* In3Ru (P-6m2), In–Ru exchange defect, charge: 0: ML-r2SCAN energy to exchange two nearby atoms 2.04 eV